README: all listed values are machine-learned estimates of what the stated method would give and should not be cited as calculations or measurements. Some random noise has been added.

The entry for the nitrogen-on-Si substitution in the interfacial region of LaSi₂ (ThSi2 type)/SiGe(110) (remark: an idealized interface) records the estimated r2SCAN segregation energy (energy change on moving the dopant from inside the semiconductor to its most stable interface site) as -3.60 eV.
At the estimated r2SCAN level, the best-site segregation energy (interface minus semiconductor interior) for the C_i defect where W (bcc) meets Si(110) (remark: an idealized interface) is -2.5 eV.
At the estimated r2SCAN level, the interface segregation energy (referenced to the dopant inside the semiconductor, negative if the best interface site attracts it) for substitutional magnesium at the interface that Si(110) forms with V₃Pd (remark: an idealized interface) is about -2.9 eV.
Property: segregation energy per dopant atom; system: aluminum on a host lattice site at the interface of Na on Si(110) (remark: an idealized interface); estimated r2SCAN value: -0.62 eV.
For the best-site segregation energy for tin on a host lattice site at the buried interface of a-Al₀.₅Ca₀.₅O₀.₉₁N₀.₂₃-covered Si₃Ge(001) (remark: an idealized interface; a learned potential made the glass), the estimated r2SCAN value is 0.34 eV.
If estimated r2SCAN is used for a single aluminum atom replacing Si at an interface site in the YB₂/Si(111) stack (remark: an idealized interface), the resulting minimum segregation energy (interface minus semiconductor interior, at the most favourable site) is -0.7 eV.
Estimated r2SCAN puts the solute segregation energy (energy with the dopant at its preferred interface site less that with it in the semiconductor) for the Au_i defect at the buried interface of CaAl₂-covered Si(111) (remark: an idealized interface) at -2.31 eV.
In this work, the minimum segregation energy (interface minus semiconductor interior, at the most favourable site) for carbon at a site normally held by Si where ScNi₂Ga (relaxed from COD 1523490) meets Si(110) (remark: an idealized interface) at the estimated r2SCAN level is -1.1 eV.
